Within ML-r2SCAN shifted to the HSE06 gap, Sr2B2O5 (space group #1) is found to have a lowest photon energy with direct absorption coefficient α_dir ≥ 10 μm⁻¹ of 7.63 eV. Within ML-r2SCAN shifted to the HSE06 gap, CuHfO3 (space group C222) is found to have a lowest photon energy with direct absorption coefficient α_dir ≥ 10 μm⁻¹ of 3.59 eV. CsP3O8 (space group #147) was studied in ML-r2SCAN shifted to the HSE06 gap, where its lowest photon energy with direct absorption coefficient α_dir ≥ 10 μm⁻¹ equals 8.82 eV. Mo2YLaN6 (space group #7) was studied in ML-r2SCAN shifted to the HSE06 gap, where its lowest photon energy with direct absorption coefficient α_dir ≥ 10 μm⁻¹ equals 2.50 eV. HgCa2O2At2 (space group #12) was studied in ML-r2SCAN+rVV10 shifted to the HSE06 gap, where its lowest photon energy with direct absorption coefficient α_dir ≥ 10 μm⁻¹ equals 3.76 eV. Zr3O7 (space group P-1) was studied in ML-r2SCAN shifted to the HSE06 gap + spin-orbit coupling, where its lowest photon energy with direct absorption coefficient α_dir ≥ 10 μm⁻¹ equals 5.37 eV. Within ML-r2SCAN shifted to the HSE06 gap, SrZnOTe (space group P63mc) is found to have a lowest photon energy with direct absorption coefficient α_dir ≥ 10 μm⁻¹ of 3.70 eV. Co3ZnMg4F24 (space group #1) was studied in ML-r2SCAN+U shifted to the HSE06 gap, where its lowest photon energy with direct absorption coefficient α_dir ≥ 10 μm⁻¹ equals 2.71 eV.